Estimates, from a fitted model

For each compound: ML-estimated heat conductivity [W m⁻¹ K⁻¹]; ML-estimated bulk modulus [GPa]; ML-estimated melting temperature [K]
TmNbO₄ is 2.90, 180, 2100
TiCoBi is 13.6, 130, 1500
Ca₄GdB₃S₁₀ is 1.24, 51, 1300
CsAg₂Cl₃ is 0.194, 16, 600
MgIn5Ag3S10 is 1.25, 60, 1200
Li₀.₀₉₉₅Cu₁.₈₉₀₅Zn₁.₀₃Sn₀.₉₉Se₄ is 2.92, 60, 1100
CsMgF₃ is 2.28, 44, 1100
TaIn₃O₇ is 2.61, 180, 2000
Y3Co5O12 is 7.7, 190, 2000
La0.85Eu0.15SiPt is 4.53, 120, 1800
Sr₃Zn₃Sn₃As₈ is 1.18, 52, 1200
BeGeAs2 is 37.1, 78, 1400
Pr₃Al₅O₁₂ is 7.7, 170, 2100
Mg₂ScCrS₅ (P-1) is 2.06, 76, 1700
SbSe2.85CoO0.15 is 1.13, 39, 910
BaGa₂GeTe₂ is 0.94, 34, 1000